Estimates for ideal, clean interfaces

At the ML-estimated r²SCAN+rVV10 level, BeO2H2(001) (P212121) covered by ScAuSn(110) (F-43m) shows a work of separation of 0.83 J/m².
At the ML-estimated r²SCAN+rVV10 level, GaAs(111)B (F-43m) covered by Nb2AlC(0001) (P63/mmc) (remark: this method failed a lab check: work of separation) shows a work of separation of 3.64 J/m².
According to ML-estimated r²SCAN+rVV10, LaCrO3(001) (Pnma) covered by SiC(110) (F-43m) has a work of separation of 3.66 J/m².
At the ML-estimated r²SCAN+rVV10 level, HfSi2(010) (Cmcm) covered by Au(110) (Fm-3m) shows a work of separation of 3.06 J/m².
According to ML-estimated r²SCAN+rVV10, P-3m1 PtSe2(0001) on Fm-3m TaC(100) has a work of separation of 1.06 J/m².
At the ML-estimated r²SCAN+rVV10 level, RuSe2(100) (Pa-3) covered by Nb(110) (Im-3m) (remark: this method failed a lab check: work of separation) shows a work of separation of 3.15 J/m².
At the ML-estimated r²SCAN+rVV10 level, RbYS2(10-14) (R-3m) covered by TiN(100) (Fm-3m) (remark: this method failed a lab check: work of separation) shows a work of separation of 0.64 J/m².
According to ML-estimated r²SCAN+rVV10, Fm-3m TaN(100) on I4/mcm Ta2B(101) has a work of separation of 3.73 J/m².
According to ML-estimated r²SCAN+rVV10, Ag(111) in contact with Si2N2O(110) (remark: this method failed its lab check) has a work of separation of 1.17 J/m².
According to ML-estimated r²SCAN+rVV10, MoS2(0001) (R3m) covered by ZrRh3(111) (Pm-3m) (remark: this method failed a lab check: work of separation) has a work of separation of 1.96 J/m².
At the ML-estimated r²SCAN+rVV10 level, Ti(0001) on LiYF4(101) (scheelite structure) (remark: this method failed a lab check: a work of adhesion's change between two substrates) shows a work of separation of 1.01 J/m².
According to ML-estimated r²SCAN+rVV10, AgI(110) (F-43m) covered by IrO2(110) (P42/mnm) (remark: this method failed a lab check: work of separation) has a work of separation of 1.15 J/m².
According to ML-estimated r²SCAN+rVV10, ZrH2(101) (I4/mmm) covered by Hf2Si(211) (I4/mcm) has a work of separation of 2.71 J/m².
At the ML-estimated r²SCAN+rVV10 level, Co(10-10) (P63/mmc) covered by MnPt(110) (P4/mmm) shows a work of separation of 3.98 J/m².
According to ML-estimated r²SCAN+rVV10, AgScSe2(10-14) (P-3m1) covered by LuS(100) (Fm-3m) (remark: this method failed a lab check: work of separation) has a work of separation of 1.35 J/m².
According to ML-estimated r²SCAN+rVV10, TiN(001) in contact with Sr2TiO4(001) (remark: this method failed a lab check: a work of adhesion's change between two substrates) has a work of separation of 0.93 J/m².
At the ML-estimated r²SCAN+rVV10 level, YNi2(100) (Fd-3m) covered by YbHg(100) (Pm-3m) shows a work of separation of 2.71 J/m².
At the ML-estimated r²SCAN+rVV10 level, MnTiO3(01-12) (R-3) covered by Pt2B(10-10) (P63/mmc) (remark: this method failed a lab check: work of separation) shows a work of separation of 1.82 J/m².
According to ML-estimated r²SCAN+rVV10, Ga2AsP(112) (P-4m2) [zincblende (110)] covered by Hf3AlN(010) (Cmcm) (remark: this method failed a lab check: work of separation) has a work of separation of 3.05 J/m².
At the ML-estimated r²SCAN+rVV10 level, MgB2(10-11) (P6/mmm) covered by Ta2GaC(0001) (P63/mmc) shows a work of separation of 4.27 J/m².
At the ML-estimated r²SCAN+rVV10 level, SrTl(111) (Pm-3m) covered by B13C2(01-12) (R-3m) shows a work of separation of 2.36 J/m².
At the ML-estimated r²SCAN+rVV10 level, Pm-3m LaB6(111) on I-42d MgGeP2(100) (remark: this method failed a lab check: work of separation) shows a work of separation of 1.21 J/m².
At the ML-estimated r²SCAN+rVV10 level, P6/mmm CoSn(10-10) on P63/mmc WB2(0001) shows a work of separation of 4.39 J/m².
At the ML-estimated r²SCAN+rVV10 level, AlAs(100) (F-43m) covered by NbIr3(100) (Pm-3m) (remark: this method failed a lab check: work of separation) shows a work of separation of 3.82 J/m².